Approximate values from a learned model for materials that may not exist (not simulated directly):

Formula  Space group  Case  Theory  Surface energy per unit area [J/m2]
lithium gallium hydride (LiGaH4)  Pnc2  (100) facet  ML-DFT-r2SCAN  0.2